Machine-learning estimates, not calculations

crystal	functional	interface separation energy [J/m²]
tetragonal AlGaAs2 (112) [zincblende (110)]/cubic antiperovskite Ca3PN (110)	estimated r2SCAN+rVV10	1.02
orthorhombic Ag2O3 (010)/cubic Cs2TeCl6 (110)	estimated r2SCAN+rVV10	0.56